These calculated values have been blurred a little, so none is exact.

The predicted Eb for neutral defects (positive means attraction) for a vacancy of Sr next to interstitial H in tetragonal SrTiO3 (I4/mcm) (remark: sensitive to the host's soft mode; the perfect host can distort, which the reference lacks; the host may rearrange around v_Sr(0)), using approximate HSE, is about 3.18 eV.
Within approximate HSE, the Eb for neutral defects (positive means attraction) for As on C's site next to O on C's site in C (Fd-3m) (remark: As_C–O_C(0) has rearranged away from the named sites) comes to about 4.53 eV.
Modelling a nearest-neighbor La_Zr–Sc_Hf pair in ordered Hf0.5Zr0.5O2 (Pc, chemically ordered alloy) with approximate HSE, one finds that the Eb for neutral defects (positive means attraction) is 1.1 eV.
In this work, the Eb for neutral defects (positive means attraction) for a nearest-neighbor Cl_O–La_Zr pair in m-ZrO2 at the approximate HSE level is 4.7 eV.
When a nearest-neighbor P_Si–Sn_Si pair in alpha-quartz SiO2 (P3221) is treated with approximate HSE, the Eb for neutral defects (positive means attraction) is 1.8 eV.
Entry for a nearest-neighbor Be_Al–Ge_Al pair in Al1 N1: approximate HSE Eb for neutral defects (positive means attraction) = 4.22 eV.
Entry for Sb on Ge's site next to Si on Ge's site in rutile GeO2 (P42/mnm): approximate HSE Eb for neutral defects (positive means attraction) = 0.2 eV.
Note on a nearest-neighbor B_Si–Ge_Si pair in low quartz (SiO2): Eb for neutral defects (positive means attraction) with approximate HSE is about 0.22 eV.
For a nearest-neighbor S_N–V_N pair in c-BN (remark: S_N–v_N(0) can rearrange into a lower defect; S_N–v_N can rearrange into a lower defect; v_N can rearrange into a lower defect), the Eb for neutral defects (positive means attraction) expected from approximate HSE is about 2.9 eV.
Modelling a nearest-neighbor Zn_Ga–H_i pair in CuAu-I ordered In0.5Ga0.5As (chemically ordered alloy) with approximate HSE, one finds that the Eb for neutral defects (positive means attraction) is about 1.26 eV.
